Estimates from a network trained on simulations (not first-principles results):

According to ML-r2SCAN+U, NiAl2O4 (I41/amd) (at 300 K) has a volumetric heat capacity at constant volume of 3.03 MJ/(m³ K).